Machine-learning estimates, not calculations

compound & space group & case & method & remark & result \\
\hline
monoclinic zirconium oxide & P2$_{1}$/c & Ti$_{\mathrm{Zr}}$-C$_{\mathrm{i}}$ associate & ML-estimated DFT-HSE06 & shallow levels aren't counted & E$_{CBM}$ - E(+4/+2) 2.43 eV \\
ordered Hf$_{0.5}$Zr$_{0.5}$O$_{2}$ & Pc & Ga$_{\mathrm{Hf}}$-Si$_{\mathrm{O}}$ associate, ordered mixed crystal & estimated DFT-HSE06 & shallow levels aren't counted & E(+1/-1) - E$_{VBM}$ 3.4 eV \\
h-boron nitride & - & Y$_{\mathrm{B}}$-Mn$_{\mathrm{i}}$ associate & ML-DFT-HSE06 & - & pairing energy (Y$_{\mathrm{B}}^{×}$ + Mn$_{\mathrm{i}}$′ → (Y$_{\mathrm{B}}$-Mn$_{\mathrm{i}}$)′, positive = bound) 1.78 eV \\
C & Fd-3m & interstitial Cu next to interstitial O & estimated DFT-HSE06 & shallow levels aren't counted & E(+1/-1) - E$_{VBM}$ 2.83 eV \\
silicon carbide & F-43m & Ca diffusing interstitially, 3C, +2 charge state & estimated DFT-r2SCAN & - & migration barrier 2.27 eV \\
corundum (aluminium oxide) & - & Li$_{\mathrm{Al}}$-O$_{\mathrm{i}}$ associate & ML-estimated DFT-HSE06 & shallow levels aren't counted & E$_{CBM}$ - E(-1/-2) 5.66 eV \\
wurtzite aluminum nitride & - & S$_{\mathrm{N}}$-Sr$_{\mathrm{Al}}$ associate & estimated DFT-HSE06 & - & pairing energy (Fermi energy at the conduction band edge, positive = bound) 0.26 eV \\
zinc blende ZnSe & F-43m & Sb$_{\mathrm{Zn}}$-Cu$_{\mathrm{i}}$ associate & ML-predicted DFT-HSE06 & shallow levels aren't counted & E(+1/0) - E$_{VBM}$ 1.54 eV \\
cubic Y2O3 & Ia-3 & Ga on Y's site next to Si on Y's site & estimated DFT-HSE06 & shallow levels aren't counted & E$_{CBM}$ - E(-1/-2) 0.56 eV \\
ferroelectric orthorhombic hafnium dioxide & - & P$_{\mathrm{Hf}}$-O$_{\mathrm{i}}$ associate & ML-estimated DFT-HSE06 & - & pairing energy (Fermi energy at the conduction band edge, positive = bound) 0.06 eV \\
disilicon dinitride oxide & Cmc2$_{1}$ & Te diffusing interstitially, orthorhombic, neutral & ML-DFT-r2SCAN & - & migration barrier 0.75 eV \\
MgO & Fm-3m & vacancy of O next to a vacancy of O & ML-DFT-HSE06 & shallow levels aren't counted & E(+4/+3) - E$_{VBM}$ 1.9 eV \\